Approximate values: calculated results with some random noise added.

Turning to the MoSeS/HfSe₂ vdW heterojunction (remark: this method failed a lab check: barrier for holes), the approximate r²SCAN+rVV10 with HSE06 band edges valence band offset ΔEv (positive if lower in MoSeS) amounts to about 0.19 eV.
Using approximate r²SCAN+rVV10 with HSE06 band edges, we find that the valence band offset ΔEv (positive if lower in PbBi₂Te₄) for the PbBi₂Te₄/WS₂ vdW heterojunction (remark: this method failed a lab check: barrier for holes) is 0.02 eV.
In approximate r²SCAN+rVV10 with HSE06 band edges, the valence band offset ΔEv (positive if lower in CdCl₂) associated with CdCl2 on YOBr (remark: this method failed a lab check: barrier for holes) is about 1.3 eV.
In this work, the valence band offset ΔEv (positive if lower in ZrS₃) for ZrS3 on SnS2 (remark: this method failed a lab check: barrier for holes) at the approximate r²SCAN+rVV10 with HSE06 band edges level is -0.69 eV.
